Formula & Space group & Case & Method & Remark & Result \\
\hline
BaCu2S4 & I41/a & Ba migration by the vacancy mechanism, charge: 2, path: the easiest & ML-HSE06 on a learned potential's paths & - & migration energy barrier 1.21 eV \\
TmAlPdPtRh & P-62m & - & ML-r2SCAN & without LO-TO splitting & highest optical phonon frequency at Γ 316 cm-1 \\
amorphous Sc0.8Dy0.2O1.09N0.27 on monolayer WSe2 & - & - & ML-r2SCAN with hybrid band edges & a learned potential made the glass; this method failed a lab check; 4f levels left out & conduction band offset (insulator minus the semiconductor) 2.18 eV \\
CrCu2I4 & I-42m, No. 121 & - & ML-r2SCAN+U+rVV10 & - & m_h* 1.89 m_0 \\
Al7MnSi8O28(010) surface & P1, No. 1 & - & ML-r2SCAN & - & surface energy 1.28 J m-2 \\
KV4O9 & Pc & - & ML-r2SCAN & - & electronic dielectric constant 5.28 \\
amorphous Al59B21Si17Sc3 oxide & - & - & ML-r2SCAN+rVV10 & a learned potential made the glass & E-modulus 106 GPa \\
MoMg3N4(001) surface & I4/mmm, No. 139 & - & ML-r2SCAN & - & surface energy 0.98 J m-2 \\
Fe6In7RhO21 & P63/m & - & ML-r2SCAN+U & - & enthalpy of formation -1.74 eV atom⁻¹ \\
La2AgTeSe & I4/mmm & - & ML-r2SCAN+rVV10 & - & shear modulus G 26.0 GPa \\
melt-quenched amorphous AlSiHfON (21.3 at.% Al, 14.6 at.% Si, 3.6 at.% Hf, 44.8 at.% O and 15.7 at.% N) & - & - & ML-r2SCAN with HSE06's shift & a learned potential made the glass; this method failed a lab check & predicted Tauc gap 4.91 eV \\
MgGeSi3O9 & P-6c2 & - & ML-HSE06 & - & predicted E_g 6.22 eV \\
KNa2GeF8 & P2/m & - & ML-r2SCAN & - & m_h* 21.1 m_0 \\
Ca3Ge6O12N2 & P-3, No. 147 & at 300 K & ML-r2SCAN & - & isotope-pure lattice thermal conductivity (LTC) 1.57 W/(m·K) \\
monolayer BiOCl on HfTe2 & - & - & ML-r2SCAN+rVV10 with HSE06 band edges & this method failed a lab check & n-SBH 0.19 eV \\
ordered K0.5Li1.5SrPbO4 & P-43m, No. 215 & - & ML-r2SCAN & - & predicted E_g 1.87 eV \\
Nb(110) (Im-3m)/HfN(100) (Fm-3m) stack & - & - & ML-r2SCAN+rVV10 & this method failed a lab check & separation work 3.01 J m-2 \\
Lu3Si5 on top of AlN(10-10) & - & - & ML-r2SCAN with HSE06 band edges & this method failed a lab check & n-SBH 2.35 eV \\
melt-quenched amorphous Ge–Sb–Te (15 at.% Ge, 21 at.% Sb and 64 at.% Te) & - & - & ML-r2SCAN & a learned potential made the glass & static relative permittivity 39.8 \\
HfBaK2Te4 & I-42m, No. 121 & - & ML-HSEsol & - & electronic dielectric constant 4.97 \\
AuSn on InGaAs2(110) & - & - & ML-r2SCAN & - & interfacial energy per unit area (γ_int) 0.57 J m-2 \\
MgIrO5 & I-4m2, No. 119 & - & ML-r2SCANh & - & predicted E_g 0.52 eV \\
Zr4GaGeC2 & P-6m2 & - & ML-r2SCAN & - & predicted E_g 0.00 eV \\
Ca(111)/LiGaO2(100) (β-NaFeO2 type) & - & - & ML-r2SCAN+rVV10 & this method failed a lab check & ideal work of separation (W_sep) 2.47 J m-2 \\